Learned estimates of DFT results for possibly hypothetical materials (not first-principles results).

cesium samarium molybdenum oxide CsSmMo2O8 (space group No. 9) / ML-r²SCAN / largest phonon DOS gap: 248 1/cm
Ti2NiCoO6 (space group R3) / ML-r2SCAN+U shifted to the HSE06 gap / n⊥c (λ = 589 nm): 2.38